Approximate values from a learned model for materials that may not exist

formula	space group	method	remark	result
amorphous Se62Sc28Ga10 oxide	-	ML-r²SCAN+rVV10	a learned potential made the glass	formation energy -1.84 eV per atom
non-crystalline GeSiSbSe (atomic ratio Ge:Si:Sb:Se = 33:5:8:54)	-	ML-r²SCAN+D3	a learned potential made the glass	formation energy -0.17 eV per atom
tetragonal MnPd5Si(1 0 2) surface	P4/mmm	ML-RPBE	-	E_ads(H) from RPBE -0.34 eV
triclinic Ru11ReO47F	P1	ML-optB86b-vdW	-	formation energy from the elements -0.81 eV per atom
orthorhombic Na4Zn2TeMoPt3(0 1 0) surface	Cmmm	ML-r²SCAN+rVV10	-	E_vac − EF 2.42 eV
orthorhombic Pb3LuMn2O9	Cmm2	ML-r2SCAN	-	formation energy from the elements -1.96 eV per atom
HfSe3(001) (P21/m) on top of Cu2GeSe3(010) (Cc), fit 2	-	ML-r²SCAN+rVV10 with HSE06 band edges	-	VBM of HfSe3 relative to Cu2GeSe3 -0.30 eV
Cs2LaTbMg2Te6	Cmcm	ML-r²SCAN+rVV10	-	bulk modulus K 23.8 GPa